A fitted model's guesses (not first-principles results):

crystal, symmetry, theory, electron density of states mass [m_e]
Co2CuSrF8, No. 65, ML-r²SCAN+U, 18
Ra15V6Cr3ClO36F2, I-4, ML-r²SCAN+U, 9
VPbCl6, No. 2, ML-r²SCAN+U, 4
CsKCu2Te2, P21/m, ML-r²SCAN+rVV10, 0.4
RuCrCaSrO6, No. 164, ML-r2SCAN, 5
C12H13N5O5, P21, ML-r²SCAN+rVV10, 9
C26H16Cu8O4, No. 2, ML-r²SCAN+rVV10, 4
Ba2OsO6H, No. 42, ML-r2SCAN, 3
Al2BP3O12, No. 176, ML-r2SCAN, 0.6
AlAgY2Te5, No. 36, ML-r2SCAN, 1.0
BiGaNa4F10, No. 164, ML-r2SCAN, 2.0
NpPbCsO4, No. 107, ML-r2SCAN, 18
TlPuHg2O6, No. 15, ML-r2SCAN, 7
ErGa3B4O12, No. 1, ML-r²SCAN+U, 0.5
Rb2U(PO4)2, P-3, ML-r²SCAN+U, 12
AgLi4Br5, No. 156, ML-r²SCAN+rVV10, 0.5